Estimated by a model fitted to DFT

Q: What does surrogate HSE06 give for a Ge–As defect pair (Ge(C)–As(Si)) in 3C-SiC?
A: The binding energy (positive if they attract) (As_Si(+1) + Ge_C(0) → As_Si–Ge_C(+1)) is 0.24 eV.